In place of calculations or measurements, all entries below give a machine-learned model's estimate of what the named method would yield. Some random noise has been added.

Question: For Ag(001) bonded to wurtzite-type ZnO(10-10) with F at 5.0 atoms per nm² in between (remark: not checked against measurements), what is the relaxed adhesion energy (work per area to split the interface, minimized over which surface keeps the impurity) in estimated r2SCAN? Answer: about 1.0 J/m^2.
We report the estimated HSE06 defect binding energy (pair and separate parts all uncharged, positive means bound) for a complex of one Sc atom in place of a host W atom and an extra Mn atom on the monolayer at nearest-neighbour separation in 1L WS₂ as 2.47 eV.
Estimated binding energy (positive means attraction) for neutral defects for Mn on B's site next to interstitial F in h-BN (P63/mmc) (estimated HSE06): 1.38 eV.
The estimated HSE06 functional places the pairing energy for neutral defects (positive = bound) for a substitutional Ta dopant next to a substitutional Y dopant in elemental silicon at 3.30 eV.
The predicted best-site segregation energy for the Ir (fcc)/Si(111) heterointerface hosting one Hf atom in an interstitial position (remark: an idealized interface), using estimated r2SCAN, is -3.2 eV.
At the estimated r2SCAN level, the interfacial segregation energy for Cd on Ge(001) with Te on the Ge sublattice at the interface (remark: an idealized interface) is -2.2 eV.
As for the Zn(0001)/Al-terminated 211 MAX-type Ti₂AlC(0001) boundary decorated with 10.6 O atoms per square nanometre (remark: not checked against measurements), the relaxed film-substrate work of separation with estimated r2SCAN comes out at 0.0 J/m^2.
The short answer is that the estimated r2SCAN segregation energy per dopant atom for the Al_Ge substitutional defect at the interface of Ge(111) with an overlayer of ScAs (remark: an idealized interface) is -0.6 eV.
For interstitial Au held at the vacancy-dopant cluster N4V in Si-I, the trapping energy (energy released when the neutral cluster binds one more neutral interstitial) at the estimated HSE06 level of theory is about 1.6 eV.
[estimated r2SCAN] The dopant segregation energy for an interface between HfN and Si(001) containing an extra Au atom between lattice sites (remark: an idealized interface) is -1.48 eV.
Based on estimated r2SCAN, the segregation energy (minimum dopant energy over interface sites minus its energy within the semiconductor) for N on a host lattice site where YRh₂ meets Si(001) (remark: an idealized interface) is estimated at about -2.4 eV.
